- Mn3Co2Ge3Se3S11 [I41/a]: ML-r2SCAN and r2SCAN+rVV10 highest polar longitudinal optical phonon frequency 408 1/cm
- BaGe2O4 [Pnma]: ML-r2SCAN+U and HSE06 highest polar longitudinal optical phonon frequency 837 1/cm
- Ba3Ga7In2N11 [P21/m]: ML-r2SCAN+rVV10 and r2SCAN highest polar longitudinal optical phonon frequency 746 1/cm
- Ge3N5Ti [Pnma]: ML-r2SCAN highest polar longitudinal optical phonon frequency 919 1/cm